the lutetium gallium tin nitride Lu<sub>8</sub>Ga<sub>4</sub>SnN<sub>3</sub> (space group P-3m1) was studied in ML-DFT (r2SCAN), where its enthalpy of formation equals -1.1 eV atom⁻¹.